Estimates for ideal, clean interfaces

orthorhombic ZrSi(001) grown on γ-Sr2GeSe4(010) by ML-estimated r²SCAN+rVV10 (remark: this method failed a lab check: work of separation) -> work of separation per unit area 0.92 J/m²
anti-ThCr2Si2-type La2BiO2(101) grown on rhombohedral Bi3Se4(0001) by ML-estimated r²SCAN+rVV10 -> work of separation per unit area 0.99 J/m²
P63/mmc C(0001) on Cmcm TaB(001) by ML-estimated r²SCAN+rVV10 -> work of separation per unit area 1.11 J/m²
tetragonal CrO2(110) grown on cubic SrS(100) by ML-estimated r²SCAN+rVV10 (remark: this method failed a lab check: work of separation) -> work of separation per unit area 1.03 J/m²
α-Ta(100) grown on hexagonal LaSeF(10-10) by ML-estimated r²SCAN+rVV10 (remark: this method failed a lab check: work of separation) -> work of separation per unit area 0.87 J/m²
hexagonal Co(10-10) grown on tetragonal Ta2B(211) by ML-estimated r²SCAN+rVV10 -> work of separation per unit area 4.58 J/m²
perovskite GdScO3(001) grown on tetragonal ZnF2(100) by ML-estimated r²SCAN+rVV10 -> work of separation per unit area 2.3 J/m²
Fm-3m ZrN(100) on P-3m1 La2O3(0001) by ML-estimated r²SCAN+rVV10 (remark: this method failed a lab check: work of separation) -> work of separation per unit area 1.64 J/m²
Sr(111) coating on FeB-structured TiB(210) by ML-estimated r²SCAN+rVV10 (remark: this method has passed no lab check, and failed one on pairs that react) -> interface separation energy 1.79 J/m²
Ni(111) on Pd2Si(0001) (Fe2P structure) by ML-estimated r²SCAN+rVV10 (remark: this method has passed no lab check, and failed one on pairs that react) -> interface separation energy 3.46 J/m²
orthorhombic CsS(010) grown on cubic Ge(111) by ML-estimated r²SCAN+rVV10 -> work of separation per unit area 0.62 J/m²
Pnma TiSi(210) on P63/mmc Zr(10-10) by ML-estimated r²SCAN+rVV10 -> work of separation per unit area 3.66 J/m²
rhombohedral Sr3P2O8(0001) grown on trigonal PtS2(0001) by ML-estimated r²SCAN+rVV10 -> work of separation per unit area 0.31 J/m²
Chevrel-phase Mo3Te4(01-12) grown on tetragonal Nb5Te4(100) by ML-estimated r²SCAN+rVV10 -> work of separation per unit area 1.03 J/m²
fcc Pt(110) grown on tetragonal MnPd(110) by ML-estimated r²SCAN+rVV10 -> work of separation per unit area 4.2 J/m²
hexagonal Zr(10-11) grown on hexagonal TaB2(10-12) by ML-estimated r²SCAN+rVV10 -> work of separation per unit area 5.2 J/m²